Neural-network predictions for known or invented materials (not simulated directly)

According to ML-r²SCAN shifted to the HSE06 gap, AgInF₄ (space group Cmmm, orthorhombic) has a predicted absorption onset energy minus bandgap of 0.70 eV.
At the ML-r²SCAN level, LaRhIrZn5 (space group Imm2) shows a C44 of 32 GPa.
According to ML-r²SCAN, Zr₆CuGe₂ (space group P6̄2m, hexagonal) has a Fermi-level density of states of 1.0 per eV per atom.
According to ML-r²SCAN, ThSc₃V₆Cu₄ (space group P1̄, triclinic) has a dip reflectance of 52 %.
According to ML-r²SCAN, Sr₂AgAu₄Mg₃ (space group P4̄m2, tetragonal) has a Debye temp. of 159 K.
At the ML-r²SCAN+rVV10 level, C₇H₄EuO₅Ge (space group Pna2₁, orthorhombic) shows an energy offset ΔE to the next same-spin valence band of 0.00 eV.
According to ML-r²SCAN+rVV10, the sodium iodide (110) [Fm3̄m]/Si₃Ge(210) [P4̄m2] [diamond structure (310)] interface has an interface dipole potential of -1.3 eV.
At the ML-r²SCAN+rVV10 level, BaSnS₂ (space group P2₁/c, monoclinic) (for T = 300 K) shows a lattice contribution to the thermal diffusivity of 1.0 mm²/s.
At the ML-r²SCAN+U level, CdRhCrO₄ (space group Imma, orthorhombic) shows a vibrational Helmholtz energy A_vib at 298 K of 46 meV atom⁻¹.
At the ML-HSE level, Sr2Y4Al2Si2Se15 (space group Amm2) shows a refractive index n of 2.5.
According to ML-r²SCAN, ScTi₂N₂ (space group C2/m, monoclinic) has a Debye temp. of 736 K.
According to ML-r²SCAN+U, RaMgCo₂F₈ (space group C2/c, monoclinic) has a negative ratio of transverse to axial strain of 0.31.
At the ML-r²SCAN with HSE06's shift level, glassy Sn₂₄.₃Ga₇.₇In₃.₂O₆₄.₉ (remark: a learned potential made the glass; this method failed a lab check) shows an index of refraction (n) for 633 nm light of 2.05.
According to ML-r²SCAN+U, MnV₈Mo₃O₁₆ (space group Fd3̄m, cubic) has an equivalent Debye temperature for the first phonon frequency moment of 715 K.
At the ML-HSE06 + SOC level, the In₀.₃₁₂₅Ga₀.₆₈₇₅Sb/InP₀.₁₈₇₅Sb₀.₈₁₂₅ heterojunction, pseudomorphic on InP(110) shows a predicted E_g(first layer) of 0.32 eV.
According to ML-r²SCAN, Y₂OsPdAl₄ (space group Amm2, orthorhombic) has an average elastic wave velocity v_m of 3.0 km s⁻¹.